At the ML-r2SCANh level, C₃₈H₃₀N₂O₂ in Imm2, #44 shows a heat of formation of 0.0 eV atom⁻¹.